Calculated results with some random noise added

[approximate HSE] aluminum nitride (AlN), Be_Al defect: E_c − ε(-/0) = 4.68 eV